B₂₄H₂₁F₂NO₃ (space group P1) by ML-HSE06 -> predicted E_gap 5.4 eV
Gd₂O₂(PdN₂) (space group P3̄m1) by ML-HSE06 -> predicted E_gap 1.4 eV